Approximate values: calculated results with some random noise added.

Question: For copper containing dissolved oxygen at 600 kelvin, what is the ΔE_seg (deepest site) in approximate DFT (r2SCAN)? Answer: -1.1 eV.
Note that the approximate DFT (r2SCAN) ΔE_seg (deepest site) for molybdenum containing dissolved antimony at 400 kelvin is -1.23 eV.
Within approximate DFT (r2SCAN), the ΔE_seg (deepest site) for Rh in Au at 550 K comes to about -0.1 eV.
Applied to Tl dissolved in Co (hcp) at 400 K, approximate DFT (r2SCAN) gives the ΔE_seg (deepest site) as -0.63 eV.
Q: What is the approximate DFT (r2SCAN) ΔE_seg (deepest site) for cobalt containing dissolved molybdenum at 400 kelvin? A: about -0.9 eV.
For copper containing dissolved silicon at 800 kelvin, the ΔE_seg (deepest site) at the approximate DFT (r2SCAN) level of theory is -0.70 eV.
Entry for nickel containing dissolved iron at 600 kelvin: approximate DFT (r2SCAN) ΔE_seg (deepest site) = -0.18 eV.
The entry for molybdenum containing dissolved carbon at 500 kelvin records the approximate DFT (r2SCAN) ΔE_seg (deepest site) as about -2.9 eV.
The approximate DFT (r2SCAN) result for the ΔE_seg (deepest site) of aluminum containing dissolved cadmium at 500 kelvin is -0.55 eV.
Using approximate DFT (r2SCAN), we find that the ΔE_seg (deepest site) for tungsten containing dissolved yttrium at 800 kelvin is about -1.9 eV.
The short answer is that the approximate DFT (r2SCAN) ΔE_seg (deepest site) for molybdenum containing dissolved titanium at 550 kelvin is -0.50 eV.
Within the approximate DFT (r2SCAN) approximation, the ΔE_seg (deepest site) for tantalum containing dissolved iodine at 650 kelvin takes the value about -1.10 eV.
